Rough figures, taken from calculations and perturbed at random

Task: estimate the approximate DFT-HSE06 result for Sn_Hf-Nb_Hf in monoclinic HfO2.
Answer: (2-/3-) charge transition level below the CBM 0.75 eV

Q: What does approximate DFT-HSE06 give for C on N's site next to Hf on Al's site in wurtzite AlN [P63mc]?
A: The binding energy E_b (positive means attraction) for (C_N-Hf_Al)³⁺ formed from C_N⁺ + Hf_Al⁺ + h⁺ is -0.55 eV.

Task: estimate the approximate DFT-r2SCAN result for Ga_i diffusion in rhombohedral LaAlO3 [R-3c, #167] (q = +1).
Answer: ΔE_m for 3D migration 0.67 eV

Q: What does approximate DFT-HSE06 give for V_B-N_B in h-BN (remark: the host may rearrange around N_B–v_B(-3); N_B–v_B(-3) may not be converged)?
A: The (2-/3-) charge transition level above the VBM is 5.09 eV.

Q: What does approximate DFT-HSE06 give for N on Se's site next to N on Se's site in zinc-blende ZnSe [F-43m]?
A: The binding energy E_b (positive means attraction) for (N_Se-N_Se)³⁺ formed from N_Se⁻ + N_Se⁻ + 5 h⁺ is 4.13 eV.

Task: estimate the approximate DFT-HSE06 result for N_i-N_i in diamond cubic Si.
Answer: binding energy E_b (positive means attraction) for (N_i-N_i)⁰ formed from N_i⁰ + N_i⁰ 3.51 eV

Q: What does approximate DFT-HSE06 give for Ca on Ga's site next to Sc on Ga's site in wurtzite GaN [P63mc]?
A: The (+/0) charge transition level above the VBM is -0.16 eV.

Task: estimate the approximate DFT-HSE06 result for V_Se-Re_W in 2H-WSe2.
Answer: (+/0) charge transition level above the VBM 0.83 eV

Task: estimate the approximate DFT-HSE06 result for N_i diffusion in rhombohedral YOF [R-3m, #166] (q = -3) (remark: In r2SCAN a form with the displaced host atom further from the guest, or the host further rearranged, lies up to 0.5 eV below the lowest compact form; In r2SCAN the search met a form with two or more host atoms on other elements' sites, 1.3 eV under the path's top).
Answer: migration energy barrier E_m parallel to the (0 0 1) plane 2.43 eV

Q: What does approximate DFT-r2SCAN give for Ti migration by the interstitial mechanism in HfZrO4 [Pc] (ordered ferroelectric, charge +4) (remark: The lowest form's or the saddle's largest moves, in the smaller cell and then in HSE06, add up to over 0.8 Å, so HSE06's value is less sure)?
A: The barrier to migration in the [1 0 0] direction is 2.5 eV.

Task: estimate the approximate DFT-HSE06 result for V_O-Mg_Zn in wurtzite ZnO.
Answer: (2+/0) charge transition level above the VBM 1.28 eV

Task: estimate the approximate DFT-HSE06 result for V_O-Hf_Si in low quartz (SiO2).
Answer: binding energy E_b (positive means attraction) for Fermi level in the middle of the gap 0.09 eV